ML-r2SCAN+rVV10 gives amorphous P45Ta40Hf15 oxide (remark: a learned potential made the glass) an E<sub>form</sub> of -2.83 eV per atom.
ML-DFT (r2SCAN) gives the (001) Nb<sub>9</sub>Te<sub>2</sub>S<sub>3</sub> surface in P2<sub>1</sub>/m a vacuum work function of 3.82 eV.
ML-r2SCANh gives Yb<sub>2</sub>PbO<sub>5</sub> in Cmcm a static k value of 12.8.
ML-DFT (r2SCAN) gives RbLuO<sub>2</sub> in R-3m (remark: without LO-TO splitting) a highest Γ-point phonon frequency of 491 1/cm.
ML-r2SCAN+U gives Fe3V(PO4)4 in Pm a predicted band-gap energy of 1.15 eV.
ML-DFT (r2SCAN) predicts that Sc3Rh2In3 in P-62m has a Drude plasma energy ħΩ_p of 4.10 eV.
ML-DFT (r2SCAN) gives NbFe<sub>9</sub>Al<sub>2</sub> in P4/mmm a Drude plasma energy ħΩ_p of 3.05 eV.
ML-hybrid DFT (HSE06) gives TaPO<sub>5</sub> in P-4m2 a predicted band-gap energy of 4.87 eV.